Estimated by a model fitted to DFT

Crystal  System  Method  Result
GaAs  interstitial S atoms carrying total charge -2, zinc-blende  ML-estimated r2SCAN  energy barrier for diffusion (excluding formation) 1 eV
SnO  +2 state of mobile interstitial Mn, tetragonal  estimated r2SCAN  activation energy for migration 0.65 eV